Machine-learning estimates, not calculations

- beta-Ga2O3 (C2/m), Cl on O's site next to Se on O's site: ML-predicted HSE06 (remark: shallow levels aren't counted) transition level above valence band (+3/+1) 1.2 eV
- monoclinic HfO2 (P21/c), vacancy of Hf next to a vacancy of Hf: ML-predicted HSE06 (remark: shallow levels aren't counted) transition level above valence band (0/-2) 1.73 eV
- anatase titanium dioxide, substitutional Si on the O site adjacent to substitutional Cu on the Ti site: ML-predicted HSE06 (remark: shallow levels aren't counted) transition level above valence band (+3/+1) 2.61 eV
- alpha-gallium nitride, interstitial Cr atom adjacent to substitutional Y on the Ga site: surrogate HSE06 (remark: shallow levels aren't counted) transition level above valence band (+3/+2) 0.58 eV
- BN (F-43m), Zr on B's site next to interstitial Fe: estimated HSE06 (remark: shallow levels aren't counted) transition level above valence band (+2/+1) 2.8 eV
- α-quartz silica (P3221), substitutional N on the O site adjacent to substitutional Al on the Si site: surrogate HSE06 (remark: shallow levels aren't counted) transition level above valence band (-1/-2) 5.37 eV
- zinc-blende SiGe (F-43m), N on Si's site next to Re on Si's site, an ordered alloy: estimated HSE06 (remark: shallow levels aren't counted) transition level above valence band (0/-1) 0.9 eV
- C-type yttrium oxide, substitutional Sr on the Y site adjacent to substitutional P on the O site: ML-predicted HSE06 (remark: shallow levels aren't counted) transition level above valence band (0/-1) 2.98 eV
- hexagonal La2O3 (P-3m1), P on La's site next to interstitial vanadium (V, which isn't a vacancy): surrogate HSE06 (remark: shallow levels aren't counted) transition level above valence band (-1/-2) 4.25 eV
- zinc blende cadmium telluride (F-43m), interstitial Cl atom adjacent to substitutional Be on the Cd site: surrogate HSE06 (remark: shallow levels aren't counted) transition level above valence band (+1/-1) 0.62 eV
- rutile tin dioxide (P42/mnm), interstitial C atom adjacent to substitutional Ag on the Sn site: estimated HSE06 (remark: shallow levels aren't counted) transition level above valence band (+1/-1) 2.25 eV
- wurtzite zinc oxide (P63mc), interstitial F atom adjacent to substitutional S on the O site: surrogate HSE06 (remark: shallow levels aren't counted) transition level above valence band (+3/+1) 0.35 eV
- antiferrodistortive strontium titanate, substitutional Ta on the Sr site adjacent to substitutional Ni on the Ti site: ML-HSE06 (remark: shallow levels aren't counted) transition level above valence band (0/-1) 3.18 eV
- alpha-alumina (R-3c), interstitial H atom adjacent to substitutional P on the Al site: ML-estimated HSE06 (remark: shallow levels aren't counted) transition level above valence band (+3/+1) 3.68 eV
- diamond (carbon), substitutional S impurity adjacent to a substitutional In impurity: ML-HSE06 (remark: shallow levels aren't counted) transition level above valence band (0/-1) 4.26 eV
- 2H-aluminum nitride, interstitial H atom adjacent to substitutional Ga on the Al site: ML-predicted HSE06 (remark: shallow levels aren't counted) transition level above valence band (+1/-1) 3.28 eV
- cubic scandium oxide, substitutional Sr on the Sc site adjacent to substitutional Be on the Sc site: ML-HSE06 (remark: shallow levels aren't counted) transition level above valence band (0/-1) 1.52 eV
- monoclinic ZrO2 (P21/c), Al on Zr's site next to Se on O's site: surrogate HSE06 (remark: shallow levels aren't counted) transition level above valence band (+3/+1) 1.36 eV
- zinc-blende GaAs (F-43m), S on As's site next to interstitial Li: surrogate HSE06 (remark: shallow levels aren't counted) transition level above valence band (+2/0) 1.14 eV
- sinoite (disilicon dinitride oxide), substitutional La on the Si site adjacent to substitutional Ga on the Si site: ML-estimated HSE06 (remark: shallow levels aren't counted) transition level above valence band (+1/0) 0.45 eV
- c-silicon, interstitial Cu atom adjacent to a substitutional Pd impurity: ML-estimated HSE06 (remark: shallow levels aren't counted) transition level above valence band (0/-1) 0.85 eV
- tetragonal zirconium silicate (I41/amd), substitutional N on the O site adjacent to substitutional Ag on the Si site: surrogate HSE06 (remark: shallow levels aren't counted) transition level above valence band (-2/-3) 3.52 eV
- alpha-beryllium oxide, substitutional Zn on the Be site adjacent to substitutional Zn on the Be site: ML-HSE06 (remark: shallow levels aren't counted) transition level above valence band (+2/+1) 0.53 eV
- 4H-silicon carbide (P63mc), substitutional N on the C site adjacent to substitutional Mg on the C site: ML-estimated HSE06 (remark: shallow levels aren't counted) transition level above valence band (0/-1) 1.55 eV
- 2H-tungsten diselenide, substitutional O on the Se site adjacent to substitutional Be on the W site: ML-predicted HSE06 (remark: shallow levels aren't counted) transition level above valence band (-2/-3) 1.12 eV
- alpha-quartz GeO2 (P3121), S on O's site next to Sc on Ge's site: ML-estimated HSE06 (remark: shallow levels aren't counted) transition level above valence band (0/-1) 2.93 eV
- rhombohedral perovskite lanthanum aluminate, Al interstitial adjacent to substitutional Re on the Al site: ML-predicted HSE06 (remark: shallow levels aren't counted) transition level above valence band (+4/+3) 3.23 eV
- B1 magnesium oxide, interstitial N atom adjacent to substitutional Zr on the Mg site: surrogate HSE06 (remark: shallow levels aren't counted) transition level above valence band (0/-1) 6.08 eV
- bixbyite In2O3 (Ia-3), Ca on In's site next to N on O's site: ML-HSE06 (remark: shallow levels aren't counted) transition level above valence band (+4/+3) 0.89 eV
- zinc-blende GaSb (F-43m), S on Sb's site next to a vacancy of Sb: ML-HSE06 (remark: shallow levels aren't counted) transition level above valence band (+2/0) 0.12 eV
- beta-silicon nitride (P63/m), interstitial Cr atom adjacent to substitutional Li on the Si site: estimated HSE06 (remark: shallow levels aren't counted) transition level above valence band (+2/+1) 0.68 eV
- 2H-tungsten disulfide (P63/mmc), interstitial Li atom adjacent to antisite W on the S sublattice: estimated HSE06 (remark: shallow levels aren't counted) transition level above valence band (+1/0) 0.71 eV